Estimates for ideal, clean interfaces

C2/c BiVO4(110) on I4/mcm SrS2(100) by ML-estimated r2SCAN+rVV10 => ideal work of separation (W$_{sep}$) 0.93 J/m^2
P63mc MoN(10-10) on Pm-3m YMg(110) by ML-estimated r2SCAN+rVV10 => ideal work of separation (W$_{sep}$) 3.39 J/m^2
CuAl(11$\bar{2}$) on top of TmAu(110) by ML-estimated r2SCAN+rVV10 => ideal work of separation (W$_{sep}$) 2.54 J/m^2
Sb$_2$Te(0001) on top of HoTl(110) by ML-estimated r2SCAN+rVV10 => ideal work of separation (W$_{sep}$) 1.3 J/m^2
interface between Zr(0001) and SnO$_2$(100) by ML-estimated r2SCAN+rVV10 (remark: this method failed a lab check: a work of adhesion's change between two substrates) => separation work 5.53 J/m^2
Nb$_3$Ge(111) on top of Tb(10$\bar{1}$1) by ML-estimated r2SCAN+rVV10 => ideal work of separation (W$_{sep}$) 3.18 J/m^2
P6/mmm TaB2(10-11) on Im-3m Cs(111) by ML-estimated r2SCAN+rVV10 => ideal work of separation (W$_{sep}$) 0.72 J/m^2
interface between Au(001) and PtSi(011) by ML-estimated r2SCAN+rVV10 (remark: this method has passed no lab check, and failed one on pairs that react) => separation work 2.45 J/m^2
BaMg$_2$Sb$_2$(0001) on top of RbErS$_2$(0001) by ML-estimated r2SCAN+rVV10 => ideal work of separation (W$_{sep}$) 0.2 J/m^2
Pnnm CaCl2(100) on P-3m1 SrZn2As2(10-11) by ML-estimated r2SCAN+rVV10 => ideal work of separation (W$_{sep}$) 0.33 J/m^2
K$_2$MgH$_4$(001) on top of Si(100) by ML-estimated r2SCAN+rVV10 => ideal work of separation (W$_{sep}$) 1.12 J/m^2
TbHg(111) on top of bcc W(111) by ML-estimated r2SCAN+rVV10 => ideal work of separation (W$_{sep}$) 3.57 J/m^2
Pd$_2$B(010) on top of NbSi$_2$(10$\bar{1}$0) by ML-estimated r2SCAN+rVV10 => ideal work of separation (W$_{sep}$) 3.59 J/m^2
CuAl$_2$(101) on top of VIr$_3$(100) by ML-estimated r2SCAN+rVV10 => ideal work of separation (W$_{sep}$) 4.78 J/m^2
Fm-3m CaS(100) on Pca21 ZrO2(100) by ML-estimated r2SCAN+rVV10 => ideal work of separation (W$_{sep}$) 0.59 J/m^2
Bi(0001) on top of OsP$_2$(010) by ML-estimated r2SCAN+rVV10 (remark: this method failed a lab check: work of separation) => ideal work of separation (W$_{sep}$) 0.8 J/m^2